The following values are all machine-learning estimates of the named functional's results, rather than calculations or measurements. Some random noise has been added.

Applied to the Mn-on-Zn substitution immediately neighbouring vanadium at a site normally held by Zn in ZnO (P63mc), ML-predicted HSE06 gives the pairing energy (isolated neutral defects minus neutral pair, positive if bound) as 0.81 eV.
The value we adopt for the ML-predicted HSE06 binding energy (separated minus paired, all defects neutral) of one W atom in an interstitial position directly beside Sb on the In sublattice in zinc-blende InP is about 0.6 eV.
For the pair binding energy for the nearest-neighbour configuration of an interstitial Mo atom and the Bi_C substitutional defect in 3C-SiC (remark: all defects neutral), the ML-predicted HSE06 value is about 0.7 eV.
We report the ML-predicted HSE06 binding energy (cost of moving the two defects far apart, all species neutral) for the nearest-neighbour pair of a single Te atom replacing O and substitutional Ru on the Hf site in HfSiO4 (I41/amd) as 3.2 eV.
The ML-predicted HSE06 data give the neutral-pair binding energy (positive when the pair is more stable than its separate neutral parts) for one Nb atom in place of a host Ti atom in the first coordination shell of H occupying one O site in anatase TiO2 as 1.36 eV.
